Estimates only: a machine-learned model predicted what each named method would give, and no value below is a calculation or measurement. Some random noise has been added.

With surrogate r2SCAN, the segregation energy (energy change on moving the dopant from inside the semiconductor to its most stable interface site) for the Te_Si substitutional defect at the interface that Si3Ge(001) forms with amorphous Al2O3 (remark: an idealized interface; a learned potential made the glass) is about -1.85 eV.
What does surrogate HSE06 give for the binding energy (cost of moving the two defects far apart, all species neutral) of the vanadium interstitial directly beside interstitial Cr in α-Al2O3? 0.6 eV.
This section concerns the Pd_i defect directly beside Cl at an interstitial site in GaP (F-43m) (remark: all defects neutral), whose defect-pair binding energy in surrogate HSE06 is about 1.2 eV.
The entry for a dopant-vacancy complex of composition CBe3V in germanium records the surrogate HSE06 total association energy (energy released when the vacancy and all dopants come together, all species neutral) as about 2.1 eV.
Next is the Ru(0001)-on-TaN(10-10) (tungsten carbide structure) interface carrying 13.0 B atoms per square nanometre (remark: this method has passed no lab check, and failed one on pairs that react), where surrogate r2SCAN+rVV10 puts the relaxed separation energy per unit area at about 4.0 J/m2.
For reference, the surrogate r2SCAN interfacial work of separation for the Co(0001)/WSi2(001) (molybdenum disilicide structure) junction incorporating 1/4 ML of O (remark: not checked against measurements) is about 2.5 J/m2.
The predicted relaxed separation work for Ir(111) on rock salt-type TiN(110) with H at 0.80 monolayer coverage between them (remark: this method has passed no lab check, and failed one on pairs that react), using surrogate r2SCAN+rVV10, is about 2.0 J/m2.
The surrogate HSE06 value of the pair binding energy (neutral charge states, negative if unbound) for an interstitial Ti atom immediately neighbouring the Ca_Zn substitutional defect in ZnSe (F-43m) is 0.9 eV.
